Calculated results with some random noise added

| Formula | Symmetry | System | Method | Distance of the +1/0 level below the conduction band [eV] |
|---|---|---|---|---|
| HfZrO4 | Pc | yttrium atom occupying a zirconium site beside nitrogen replacing an oxygen atom, an ordered alloy | approximate HSE06 | 3.8 |